Q: What does ML-r2SCAN+rVV10 give for amorphous 61.3Ta2O5–38.7HfO2 (mol%) (remark: a learned potential made the glass)?
A: The density ρ is 7.95 g/cm³.

Q: What does ML-r2SCAN+rVV10 give for the (210) surface plane of orthorhombic SnNb2O7 (Pnna)?
A: The surface energy per unit area is 1.12 J/m2.

Task: estimate the ML-HSE06 result for the (102) surface plane of monoclinic C18H16BrNO4 (P21) (from the bulk band edges).
Answer: IP 6.18 eV

Q: What does ML-r2SCAN+U+rVV10 give for triclinic KTlFeCl4 (P-1)?
A: The predicted energy gap is 3.03 eV.

Task: estimate the ML-r2SCAN+rVV10 result for triclinic K3AlP2 (P-1).
Answer: electron effective mass 0.29 m₀

Task: estimate the ML-r²SCAN result for NbFe2Ni8 (C2/m).
Answer: electron-phonon resistivity at 300 K 26.4 μΩ cm

Task: estimate the ML model of a dielectric-dependent hybrid+SOC result for the LaYO3/SrSnO3 interface, (001) orientation, at the in-plane lattice constant of BaZrO3 (remark: this method failed a lab check).
Answer: conduction band discontinuity ΔE_c (positive if higher in the second layer) -3.52 eV

Q: What does ML-r2SCAN+rVV10 give for monoclinic CsRbCdCuCl6 (Cm)?
A: The effective mass of holes is 2.62 m₀.

Q: What does ML-r²SCAN give for monoclinic Sc3Te2Se2 (C2/m)?
A: The bulk modulus B is 53 GPa.

Q: What does ML-r²SCAN give for hexagonal Zn4SeO7 (P63mc)?
A: The predicted energy gap is 0.58 eV.

Task: estimate the ML-HSE06 result for the (10-2) surface plane of monoclinic Mg5BeO6 (C2/m) (from the bulk band edges).
Answer: IP 6.10 eV

Q: What does ML-r2SCAN+rVV10 with HSE06 band edges give for Ag (111)/β-YF3-type YF3 (111)?
A: The n-type SBH is 4.26 eV.

Task: estimate the ML-HSE06 result for Hf on Sm's site in Sm2Hf2O5S2 (I4/mmm) (remark: further charges may be stable; 4f levels left out).
Answer: (0/+) defect level above the top of the valence band 3.20 eV

Task: estimate the ML-r2SCAN+rVV10 result for trigonal SrMg2Bi2 (0001) covered by cubic LaZn (110) (remark: this method failed a lab check).
Answer: work of interfacial separation 1.24 J/m2

Task: estimate the ML-r2SCAN+rVV10 result for trigonal Ce2H2Br3Cl (P3m1).
Answer: electron effective mass 34 m₀

Task: estimate the ML-r²SCAN result for triclinic Ba7MnBe15Cu19Se18O16 (P-1).
Answer: predicted energy gap 0.12 eV

Q: What does ML-r2SCAN+rVV10 give for TaN (11-20) (P-6m2) covered by palmierite-type Ba3P2O8 (0001) (remark: this method failed a lab check)?
A: The work of interfacial separation is 1.25 J/m2.

Q: What does ML-r²SCAN give for monoclinic La8CoNiRh2 (P2/m)?
A: The ħω_p is 2.44 eV.

Q: What does an ML model of a dielectric-dependent hybrid+SOC give for the β-Ga2O3/β-In0.5Ga1.5O3 interface, (010) orientation, at the in-plane lattice constant of β-Ga2O3 (remark: this method failed a lab check)?
A: The valence band discontinuity ΔE_v (positive if higher in the first layer) is -0.05 eV.

Task: estimate the ML-r2SCAN+D3 result for a-Ge55As24Se21 (remark: a learned potential made the glass).
Answer: form. energy -0.01 eV/atom

Task: estimate the ML-r2SCAN+rVV10 result for cubic ZnCd3Se4 (P-43m) (calculated at 300 K).
Answer: lattice thermal conductivity without isotope scattering 5.1 W m-1 K-1

Task: estimate the ML-r2SCAN+rVV10 with HSE06 band edges result for the monoclinic CuAl (11-2)/rhombohedral SnSb2Te4 (0001) interface (remark: this method failed a lab check).
Answer: n-type SBH -0.18 eV

Q: What does ML-r²SCAN give for a neutral S vacancy in BaNd2MnS5 (I4/mcm) (S-rich)?
A: The formation enthalpy is 3.62 eV.

Task: estimate the ML-r2SCAN+U result for monoclinic Zr2DyCrO6 (P21/c).
Answer: effective mass of holes 5.6 m₀

Q: What does ML-r²SCAN give for the (11-23) surface plane of rhombohedral La2MgBi2 (R3m)?
A: The surface energy per unit area is 0.71 J/m2.

Q: What does ML-r2SCAN with HSE06 band edges give for PtCoO2 on top of O-terminated diamond (001) (remark: this method failed a lab check)?
A: The n-type SBH is 3.08 eV.

Task: estimate the ML-r2SCAN with HSE06's shift result for a-Sb24Sn11Te65 (remark: a learned potential made the glass; this method failed a lab check).
Answer: predicted E_g (Tauc) 0.47 eV

Q: What does ML-HSE06 give for the (101) surface plane of triclinic AgIn8As7S32 (P1) (from the bulk band edges)?
A: The IP is 6.40 eV.

Task: estimate the ML-HSE06 result for monoclinic C10H20F2N2O2Si2 (P21/c).
Answer: predicted energy gap 6.15 eV

Q: What does ML-r2SCAN on a learned potential's paths give for tellurium vacancy hopping in monoclinic Sc6SiTe5 (C2/m) (path: the easiest)?
A: The diffusion barrier is 1.79 eV.

Task: estimate the ML-r²SCAN result for orthorhombic Fe6Ru7Ga (Pbcn).
Answer: ħω_p 2.60 eV

Task: estimate the ML-r²SCAN result for trigonal Y9Au3N2 (P-3m1).
Answer: bulk modulus B 81 GPa